a-Ge31.5Y4.2La2.7O38.2N23.4; ML-r2SCAN meta-GGA (remark: a learned potential made the glass); estimated Eg (with band tails): 2.76 eV
a-GaTeSe (atomic ratio Ga:Te:Se = 40:35:25); ML-r2SCAN+D3 (remark: a learned potential made the glass); estimated E_gap (excl. tail states): 1.53 eV
amorphous Si78Al22 oxynitride with 13% N; ML-r2SCAN meta-GGA (remark: a learned potential made the glass); estimated Eg (with band tails): 4.18 eV
a-GaAsSbTe (atomic ratio Ga:As:Sb:Te = 5:30:28:37); ML-HSE06 hybrid DFT (remark: a learned potential made the glass); estimated E_gap (excl. tail states): 1.28 eV
a-Si27.3Ti6.2Y2.9O48.4N15.3; ML-r2SCAN meta-GGA (remark: a learned potential made the glass); estimated Eg (with band tails): 2.21 eV
amorphous Si56Mg44 oxynitride with 38% N; ML-r2SCAN meta-GGA (remark: a learned potential made the glass); estimated Eg (with band tails): 3.22 eV
a-GeAsS (atomic ratio Ge:As:S = 20:33:47); ML-HSE06 hybrid DFT (remark: a learned potential made the glass); estimated E_gap (excl. tail states): 2.35 eV
a-Si14.9Y11.5Sr9.2Ti2.7O61.7; ML-HSE06 hybrid DFT (remark: a learned potential made the glass); estimated Eg (with band tails): 4.88 eV
a-GeSbS (atomic ratio Ge:Sb:S = 22:22:56); ML-r2SCAN+D3 (remark: a learned potential made the glass); estimated E_gap (excl. tail states): 1.80 eV
a-GeSbSe (atomic ratio Ge:Sb:Se = 46:8:46); ML-r2SCAN+D3 (remark: a learned potential made the glass); estimated E_gap (excl. tail states): 1.34 eV
a-Al24.9Mg18.8O56.2; ML-r2SCAN meta-GGA (remark: a learned potential made the glass); estimated Eg (with band tails): 3.72 eV
amorphous Si19Ga15Ge9Se57; ML-HSE06 hybrid DFT (remark: a learned potential made the glass); estimated E_gap (excl. tail states): 2.44 eV
a-La21.3Mg12.3Si7.4O59; ML-r2SCAN meta-GGA (remark: a learned potential made the glass); estimated Eg (with band tails): 4.05 eV
a-GeSiSbTeSe (atomic ratio Ge:Si:Sb:Te:Se = 17:22:26:22:13); ML-r2SCAN+D3 (remark: a learned potential made the glass); estimated E_gap (excl. tail states): 1.14 eV
amorphous Al68As32 oxynitride with 26% N; ML-r2SCAN meta-GGA (remark: a learned potential made the glass); estimated Eg (with band tails): 2.89 eV
amorphous Mg54Sr37Si9 oxide; ML-HSE06 hybrid DFT (remark: a learned potential made the glass); estimated Eg (with band tails): 4.39 eV
a-Si25.3Al5.5Y2.4Ti1.4O65.3; ML-HSE06 hybrid DFT (remark: a learned potential made the glass); estimated Eg (with band tails): 5.03 eV
amorphous Al45Si42La13 oxide; ML-HSE06 hybrid DFT (remark: a learned potential made the glass); estimated Eg (with band tails): 5.58 eV
amorphous As24Se61Te15; ML-r2SCAN+D3 (remark: a learned potential made the glass); estimated E_gap (excl. tail states): 1.40 eV
a-Al20.6Si8.8Ta3.7La3.7O63.2; ML-HSE06 hybrid DFT (remark: a learned potential made the glass); estimated Eg (with band tails): 5.37 eV
amorphous Sb91Ti9 oxynitride with 26% N; ML-HSE06 hybrid DFT (remark: a learned potential made the glass); estimated Eg (with band tails): 2.65 eV
amorphous La40Al36Si24 oxide; ML-HSE06 hybrid DFT (remark: a learned potential made the glass); estimated Eg (with band tails): 5.47 eV
a-GeAsTeSe (atomic ratio Ge:As:Te:Se = 30:32:35:3); ML-HSE06 hybrid DFT (remark: a learned potential made the glass); estimated E_gap (excl. tail states): 1.38 eV
amorphous Ge17Sb13Se59Te11; ML-HSE06 hybrid DFT (remark: a learned potential made the glass); estimated E_gap (excl. tail states): 2.01 eV